Moreover, SnH6CCl3O [Pc] has an ML-estimated electron affinity of 2.76 eV.